# Machine-learning estimates for materials that may not exist

[ML-r²SCAN] triclinic C18H30N4O8S2 [P-1]: electron effective mass m* = 7 m0
[ML-r²SCAN] Ba2La3Si3O12F [P63/m]: electron effective mass m* = 14 m0
[ML-r2SCAN+rVV10] Cu3Sn2Ge9Sb3Se17 [Amm2]: electron effective mass m* = 0.3 m0
[ML-r2SCAN, over all directions] monoclinic La2PS2 [C2/m]: electron effective mass m* = 0.6 m0
[ML-r²SCAN] rhombohedral Fr2KGa3F12 [R-3m]: electron effective mass m* = 0.5 m0
[ML-HSE06 with spin-orbit coupling where it matters, over all directions] trigonal BaSr2HgSb2H2 [P3m1]: electron effective mass m* = 0.3 m0
[ML-r²SCAN] Yb2Sn2O7 [Fd-3m]: electron effective mass m* = 15 m0
[ML-r2SCAN+rVV10, without spin-orbit coupling, over all directions] SrTeSe3 [Pna21]: electron effective mass m* = 0.5 m0
[ML-r2SCAN+rVV10] triclinic Rb6Mn4Tl2Cl9F3 [P1]: electron effective mass m* = 1.7 m0
[ML-r²SCAN] Hf2TiIr4Sb4 [I-42m]: electron effective mass m* = 0.7 m0
[ML-r2SCAN+rVV10] O14H14Zr [Cc]: electron effective mass m* = 14 m0
[ML-r2SCAN+U] triclinic CoNi2GeO5 [P1]: electron effective mass m* = 0.4 m0
[ML-r2SCAN+rVV10] monoclinic RaGdAgS3 [C2/m]: electron effective mass m* = 0.5 m0
[ML-r2SCAN+rVV10] rhombohedral FrRb4MnH9 [R3]: electron effective mass m* = 1.4 m0
[ML-r²SCAN] monoclinic Ni3Ti2Nb2O12 [Cc]: electron effective mass m* = 2.3 m0
[ML-r²SCAN] monoclinic Na2GeCo2S6 [C2/m]: electron effective mass m* = 1.6 m0